Estimated by a model fitted to DFT

Formula & Space group & System & Theory & Remark & Result \\
\hline
gallium(III) nitride (GaN) & - & scandium-tantalum pair ($\mathrm{Sc_{Ga}}$–$\mathrm{Ta_{Ga}}$) & estimated DFT-HSE06 & - & binding energy E$_{b}$ (neutral defects, positive if bound) 0.28 eV \\
2H-WSe2 & P63/mmc & Ca on W's site next to Ta on W's site & ML-predicted DFT-HSE06 & shallow levels aren't counted & ε(2−/3−) − E$_{v}$ 1.26 eV \\
cubic BAs & F-43m & Hf on B's site next to a vacancy of As & ML-predicted DFT-HSE06 & shallow levels aren't counted & ε(2+/+) − E$_{v}$ 0.05 eV \\
alpha-quartz SiO2 & P3221 & vacancy of O next to interstitial Li & ML-DFT-HSE06 & - & binding energy E$_{b}$ ($\mathrm{V_{O}}^{×}$ + $\mathrm{Li_{i}}^{•}$ ⇌ ($\mathrm{V_{O}}$-$\mathrm{Li_{i}}$)$^{•}$, positive if bound) -0.11 eV \\
ferroelectric orthorhombic hafnium dioxide & - & arsenic-tungsten pair ($\mathrm{As_{O}}$–$\mathrm{W_{Hf}}$) & ML-estimated DFT-HSE06 & shallow levels aren't counted & ε(3+/+) − E$_{v}$ 1.9 eV \\
tetragonal zirconium oxide & P4$_{2}$/nmc, no. 137 & zirconium-vacancy-assisted migration of zirconium-site titanium, q = -4 & surrogate DFT-r2SCAN & - & migration barrier 2.88 eV \\
Si2N2O & Cmc21 & F on N's site next to Sn on Si's site & ML-predicted DFT-HSE06 & - & binding energy E$_{b}$ ($\mathrm{F_{N}}^{×}$ + $\mathrm{Sn_{Si}}^{×}$ ⇌ ($\mathrm{F_{N}}$-$\mathrm{Sn_{Si}}$)$^{×}$, positive if bound) 1.93 eV \\
elemental silicon (Si) & - & nitrogen-sodium pair ($\mathrm{N_{Si}}$–$\mathrm{Na_{i}}$) & estimated DFT-HSE06 & - & binding energy E$_{b}$ (Fermi energy at the valence band edge, positive if bound) -0.16 eV \\
Au & Fm-3m & Ag migration by the vacancy mechanism, fcc, on Au's site, paired with a vacancy of Au & ML-DFT-r2SCAN & - & migration barrier 0.91 eV \\
C-type yttrium(III) oxide & - & chlorine-chlorine pair ($\mathrm{Cl_{O}}$–$\mathrm{Cl_{O}}$) & surrogate DFT-HSE06 & shallow levels aren't counted & ε(4+/2+) − E$_{v}$ 0.13 eV \\
wurtzite AlN & P63mc & Ga on Al's site next to Nb on Al's site & estimated DFT-HSE06 & - & binding energy E$_{b}$ ($\mathrm{Ga_{Al}}^{×}$ + $\mathrm{Nb_{Al}}^{•}$ ⇌ ($\mathrm{Ga_{Al}}$-$\mathrm{Nb_{Al}}$)$^{•}$, positive if bound) 0.03 eV \\
TiN & Fm-3m & Ag migration by the vacancy mechanism, rock-salt, on N's site, paired with a vacancy of N & surrogate DFT-r2SCAN & - & migration barrier 4.37 eV \\